{"compound": "melt-quenched amorphous (ZrO2)0.63(Ta2O5)0.274(Y2O3)0.096", "method": "ML-r2SCAN+rVV10", "remark": "a learned potential made the glass", "volumetric mass density [g/cc]": 6.62}
{"compound": "melt-quenched amorphous Si0.78Y0.16Ca0.06O1.594N0.177", "method": "ML-r2SCAN+rVV10", "remark": "a learned potential made the glass", "volumetric mass density [g/cc]": 2.93}
{"compound": "a-Co35Mo26Ta17P22 (at.%)", "method": "ML-r²SCAN", "remark": "a learned potential made the glass", "volumetric mass density [g/cc]": 10.38}
{"compound": "amorphous Ga84Zn10In6 oxide", "method": "ML-r2SCAN+rVV10", "remark": "a learned potential made the glass", "volumetric mass density [g/cc]": 5.37}
{"compound": "a-Ag58In8As34 (at.%)", "method": "ML-r2SCAN+rVV10", "remark": "a learned potential made the glass", "volumetric mass density [g/cc]": 8.07}
{"compound": "melt-quenched amorphous Si0.82B0.13Al0.05O0.347N1.042", "method": "ML-r2SCAN+rVV10", "remark": "a learned potential made the glass", "volumetric mass density [g/cc]": 2.84}
{"compound": "amorphous Ti92Ba8 oxide", "method": "ML-r2SCAN+rVV10", "remark": "a learned potential made the glass", "volumetric mass density [g/cc]": 4.11}
{"compound": "amorphous Ta54Zn29Si17 oxide", "method": "ML-r2SCAN+rVV10", "remark": "a learned potential made the glass", "volumetric mass density [g/cc]": 6.43}
{"compound": "amorphous Zr48Pt43In9", "method": "ML-r²SCAN", "remark": "a learned potential made the glass", "volumetric mass density [g/cc]": 11.36}
{"compound": "a-Ca82Sc14B4 (at.%)", "method": "ML-r²SCAN", "remark": "a learned potential made the glass", "volumetric mass density [g/cc]": 2.05}
{"compound": "melt-quenched amorphous (Ga2O3)0.342(SnO2)0.403(TeO2)0.255", "method": "ML-r2SCAN+rVV10", "remark": "a learned potential made the glass", "volumetric mass density [g/cc]": 5.72}
{"compound": "a-Ti46Ni29Al25 (at.%)", "method": "ML-r²SCAN", "remark": "a learned potential made the glass", "volumetric mass density [g/cc]": 5.21}